ML estimates for materials that may not exist (not simulated directly).

hexagonal Hf3Al3C5 (0001)/monoclinic Al2Ge2O7 (11-1) junction, coincidence cell 2 | ML-r2SCAN+rVV10 (remark: this method failed a lab check) | W_sep: 2.31 J m-2
tetragonal BaCu2O2 (100)/monoclinic AlGa3N4 (010) [wurtzite (11-20)] junction | ML-r2SCAN+rVV10 (remark: this method failed a lab check) | W_sep: 1.87 J m-2
hexagonal Hf5Si3 (10-10)/trigonal Cs2PtC2 (10-10) junction | ML-r2SCAN+rVV10 (remark: this method failed a lab check) | W_sep: 0.88 J m-2
cubic RuSi (100)/cubic Ca3SnO (100) junction, coincidence cell 2 | ML-r2SCAN+rVV10 (remark: this method failed a lab check) | W_sep: 1.95 J m-2
B1 LiF (100)/cubic ZnS (100) junction | ML-r2SCAN+rVV10 (remark: this method failed a lab check) | W_sep: 0.41 J m-2
cubic CsF (110)/hexagonal YCuO2 (11-20) junction, coincidence cell 2 | ML-r2SCAN+rVV10 (remark: this method failed a lab check) | W_sep: 0.94 J m-2
monoclinic TaSb2 (20-1)/cubic Laves phase ZrW2 (111) junction | ML-r2SCAN+rVV10 (remark: this method failed a lab check) | W_sep: 3.45 J m-2
hexagonal Hf5Ge3 (10-10)/cubic InP (110) junction | ML-r2SCAN+rVV10 (remark: this method failed a lab check) | W_sep: 2.64 J m-2
tetragonal Pd4Se (001)/rhombohedral AgInO2 (01-12) junction | ML-r2SCAN+rVV10 (remark: this method failed a lab check) | W_sep: 1.71 J m-2
hexagonal La (0001)/CuAu-type NbIr (101) junction | ML-r2SCAN+rVV10 (remark: this method failed a lab check) | W_sep: 3.10 J m-2
cubic BaF2 (111)/Ag2CdGeTe4 (110) [I-42m] junction | ML-r2SCAN+rVV10 (remark: this method failed a lab check) | W_sep: 0.30 J m-2
sulvanite-type Cu3VSe4 (100)/stannite-type Cu2CdSnTe4 (101) junction | ML-r2SCAN+rVV10 (remark: this method failed a lab check) | W_sep: 0.63 J m-2